Q: What does ML-r2SCAN meta-GGA give for CuRh₅Ge₂ (Immm)?
A: The shear modulus μ is 73 GPa.

Q: What does ML-r2SCAN meta-GGA give for NaV₂ReBi₂O₁₂ (P1̄)?
A: The shear modulus μ is 23.8 GPa.

Q: What does ML-r2SCAN meta-GGA give for K₂Ni₃Te₄ (Fddd)?
A: The shear modulus μ is 9.7 GPa.

Q: What does ML-r2SCAN meta-GGA give for HfTa₄Ru (P4mm)?
A: The shear modulus μ is 75 GPa.

Q: What does ML-r2SCAN+rVV10 give for CsBaVSe4 (P21/m)?
A: The shear modulus μ is 9.0 GPa.

Task: estimate the ML-r2SCAN meta-GGA result for Ba₁₂ZnGaSi₄ (Immm).
Answer: shear modulus μ 11.8 GPa

Task: estimate the ML-r2SCAN+rVV10 result for Nd3In3Ag2Pd4 (C2/m).
Answer: shear modulus μ 30.9 GPa

Task: estimate the ML-r2SCAN+U result for Tl₂Mn₂O₇ (Fd3̄m).
Answer: shear modulus μ 92 GPa

Q: What does ML-r2SCAN meta-GGA give for Y₃SnCN (R3̄)?
A: The shear modulus μ is 55 GPa.

Task: estimate the ML-r2SCAN meta-GGA result for La₃Pd₆Ga₂ (Im3̄m).
Answer: shear modulus μ 34.6 GPa

Task: estimate the ML-r2SCAN+rVV10 result for SrGa₂Se₄ (I422).
Answer: shear modulus μ 22.7 GPa

Task: estimate the ML-r2SCAN meta-GGA result for Li₄Mg₄GaRhF₁₈ (Cm).
Answer: shear modulus μ 39.3 GPa